Ca4InGaCu8P6 in P2_1/c, no. 14 was studied in ML-DFT (r2SCAN), where its B0 equals 91 GPa.

Within ML-r2SCAN with HSE06 band edges, Ni(W) in lanthanum(III) tungstate in Cm, no. 8 (remark: further charges may be stable) is found to have a donor level (+/0) above Ev of 1.46 eV.